Neural-network predictions for materials that may not exist

With ML-r2SCAN+rVV10 with HSE06 band edges, we obtain for the interface between Cd(0001) and antifluorite-structured Li₂O(111) an electron injection barrier of 4.7 eV. With ML-r2SCAN, we obtain for the orthorhombic Pb₇Ca(111) surface (Fdd2) a workfunction of 3.7 eV. With ML-r2SCAN, we obtain for tetragonal Ga₂RaO₄ (I-42d) an effective mass of a hole (m*_h) of 6 m₀. With ML-r2SCAN+rVV10 with HSE06 band edges, we obtain for a cubic Ge(100)/rhombohedral Y₆WO₁₂(10-11) stack a valence-band edge of Ge above that of Y₆WO₁₂ of 3.8 eV. With ML-r2SCAN with hybrid band edges, we obtain for the a-La₀.₆Ga₀.₄O₁.₅/1L MoS₂ interface (remark: a learned potential made the glass; this method failed a lab check) an electron tunneling barrier of 3.1 eV. Calculations on the GaP(110)–OsO₂ interface with ML-r2SCAN with HSE06 band edges (remark: this method failed a lab check) yield an electron injection barrier of 1.1 eV. Calculations on MgCr5S8 (I-4m2) with ML-HSE06 yield an estimated energy band gap of 0.6 eV. Calculations on the tetragonal Pd₂BaAs(118) surface (I4₁/amd) with ML-r2SCAN+rVV10 yield a surface energy σ of 0.9 J m⁻². Calculations on the a-SiO₂/a-HfO₂ heterostructure with a ternary oxide interlayer of 75 cation% Ce and 25 cation% Li with ML-r2SCAN (remark: a learned potential made the glass; this method failed a lab check; the HfO2 is largely crystalline) yield a ΔV_T of -0.61 V. With ML-HSE06, we obtain for the Si_Cd defect in tetragonal InCd₂AgSe₄ (I-42m) (remark: further charges may be stable) a transition level ε(0/-) measured from the VBM of 1.7 eV. Calculations on rhombohedral Sn₃MnLi₂O₈ (R-3m) with ML-HSE06 yield an estimated energy band gap of 2.3 eV. Calculations on rhombohedral Nb₃Ti₃Fe₂Ba₇NaO₂₄ (R3m) with ML-PBEsol+U yield an ε_∞ of 6.3. Calculations on the (010) surface of BaCaHgSbAs (Cmc21) (from the bulk band edges) with ML-HSE06 yield an E_vac − E_VBM of 2.8 eV. Calculations on the interface between Pd(111) and lithiophosphate-structured Li₃PO₄(110) with ML-r2SCAN+rVV10 (remark: this method failed a lab check) yield a work of separation of 0.7 J m⁻². With ML-r2SCAN, we obtain for Mg2TaON2 (P63/mmc) a modulus of rigidity of 151 GPa. Calculations on Te vacancy in FrLiAl4Sb2Te4 (P1) with ML-HSE06 (remark: further charges may be stable) yield a transition level ε(0/-) measured from the VBM of 1.5 eV.